Estimated by a model fitted to DFT

ML-estimated r2SCAN+rVV10 run on Na2Te(110) (Fm-3m)/HfO2(100) (P42/nmc) finished: work of interfacial separation = 1.05 J/m2
ML-estimated r2SCAN+rVV10 run on HfW2(100) (Fd-3m)/Hf2Te(001) (C2/m) finished: work of interfacial separation = 2.59 J/m2
ML-estimated r2SCAN+rVV10 run on Sc3InN(110) (Pm-3m)/MgB2(10-11) (P6/mmm) finished: work of interfacial separation = 2.02 J/m2
ML-estimated r2SCAN+rVV10 run on Fm-3m TbAs(100) on C2/c CaGa4O7(100) (remark: this method failed a lab check: work of separation) finished: work of interfacial separation = 1.51 J/m2
ML-estimated r2SCAN+rVV10 run on Fm-3m InTe(110) on P21/c MoO2(10-1) finished: work of interfacial separation = 0.55 J/m2
ML-estimated r2SCAN+rVV10 run on TaSe3(10-1) (P21/m)/Pr2O2Se(0001) (P-3m1) (remark: this method failed a lab check: work of separation) finished: work of interfacial separation = 0.52 J/m2
ML-estimated r2SCAN+rVV10 run on I4/mmm Na4OI2(001) on P42/mnm SnO2(110) finished: work of interfacial separation = 0.51 J/m2
ML-estimated r2SCAN+rVV10 run on interface between K(110) and Bi2O3(−101) (remark: this method failed a lab check: a work of adhesion's change between two substrates) finished: work of separation (WoS) = 0.65 J/m2
ML-estimated r2SCAN+rVV10 run on Im-3m Li(100) on Pm-3m SrMg(110) finished: work of interfacial separation = 0.94 J/m2
ML-estimated r2SCAN+rVV10 run on Pm-3m CoAl(100) on P-43m Cu3VSe4(100) (remark: this method failed a lab check: work of separation) finished: work of interfacial separation = 2.8 J/m2
ML-estimated r2SCAN+rVV10 run on C2/m CuAl(11-2) on Fm-3m SnTe(110) (remark: this method failed a lab check: work of separation) finished: work of interfacial separation = 1.09 J/m2
ML-estimated r2SCAN+rVV10 run on interface between Cu(001) and CaWO4(001) (remark: this method failed a lab check: a work of adhesion's change between two substrates) finished: work of separation (WoS) = 0.63 J/m2
ML-estimated r2SCAN+rVV10 run on Sc2C(0001) (P-3m1)/SrHfO3(010) (Pnma) (remark: this method failed a lab check: work of separation) finished: work of interfacial separation = 1.68 J/m2
ML-estimated r2SCAN+rVV10 run on Im-3m Ta(100) on Pm-3n V3Sb(100) finished: work of interfacial separation = 4.36 J/m2
ML-estimated r2SCAN+rVV10 run on TiC(100) (Fm-3m)/Ag2ZnSiS4(010) (Pc) (remark: this method failed a lab check: work of separation) finished: work of interfacial separation = 0.85 J/m2
ML-estimated r2SCAN+rVV10 run on YPt3(110) (Pm-3m)/PrPt2(110) (Fd-3m) finished: work of interfacial separation = 4.21 J/m2
ML-estimated r2SCAN+rVV10 run on VN(100) (Fm-3m)/ScB2(10-11) (P6/mmm) finished: work of interfacial separation = 2.46 J/m2
ML-estimated r2SCAN+rVV10 run on Nb(110) on Ta-ended Ta2N(0001) (ε-Fe2N structure) (remark: this method has passed no lab check, and failed one on pairs that react) finished: work of separation (WoS) = 5.5 J/m2
ML-estimated r2SCAN+rVV10 run on MnPt(001) (P4/mmm)/ZrO2(100) (P42/nmc) (remark: this method failed a lab check: work of separation) finished: work of interfacial separation = 1.58 J/m2
ML-estimated r2SCAN+rVV10 run on Li(100) (Im-3m)/W(110) (Im-3m) finished: work of interfacial separation = 2.38 J/m2
ML-estimated r2SCAN+rVV10 run on SrHg(110) (Pm-3m)/CaNb2O4(100) (Pbcm) (remark: this method failed a lab check: work of separation) finished: work of interfacial separation = 1.05 J/m2
ML-estimated r2SCAN+rVV10 run on Pm-3m CuAu3(111) on P4/mmm SrNb4O6(001) finished: work of interfacial separation = 1.5 J/m2
ML-estimated r2SCAN+rVV10 run on P6/mmm TiB2(10-12) on Pm-3m NiAl(110) finished: work of interfacial separation = 3.2 J/m2
ML-estimated r2SCAN+rVV10 run on Co(0001) (P63/mmc)/YSi(010) (Cmcm) finished: work of interfacial separation = 2.38 J/m2
ML-estimated r2SCAN+rVV10 run on P-31c Ti6O(0001) on P-3m1 ZrSe2(0001) (remark: this method failed a lab check: work of separation) finished: work of interfacial separation = 2.29 J/m2
ML-estimated r2SCAN+rVV10 run on In(110) (I4/mmm)/WP2(010) (Cmc21) finished: work of interfacial separation = 1.34 J/m2
ML-estimated r2SCAN+rVV10 run on HfIr3(110) (Pm-3m)/Bi2In4S9(001) (P21/m) (remark: this method failed a lab check: work of separation) finished: work of interfacial separation = 2.84 J/m2
ML-estimated r2SCAN+rVV10 run on interface between Mg(0001) and C54-structured TiSi2(111) (remark: this method has passed no lab check, and failed one on pairs that react) finished: work of separation (WoS) = 1.45 J/m2
ML-estimated r2SCAN+rVV10 run on interface between Au(111) and baddeleyite-structured ZrO2(−111) (remark: this method failed a lab check: a work of adhesion's change between two substrates) finished: work of separation (WoS) = 0.77 J/m2
ML-estimated r2SCAN+rVV10 run on interface between Ce(111) and TaN-terminated Ta2N(10−11) (remark: this method has passed no lab check, and failed one on pairs that react) finished: work of separation (WoS) = 3.08 J/m2
ML-estimated r2SCAN+rVV10 run on Na2HgO2(001) (I4/mmm)/ZnF2(101) (P42/mnm) finished: work of interfacial separation = 0.4 J/m2
ML-estimated r2SCAN+rVV10 run on MoSi2(101) (I4/mmm)/CuAl(11-2) (C2/m) finished: work of interfacial separation = 2.99 J/m2